According to ML-r²SCAN, SiO$_2$ with an Au$_3$Ta metal gate (remark: a learned potential made the glass) has an unrelaxed W$_{sep}$ of 0.12 J/m2.

At the ML-r²SCAN level, HfO$_2$ with a FeBa metal gate (remark: a learned potential made the glass) shows an unrelaxed W$_{sep}$ of 2.17 J/m2.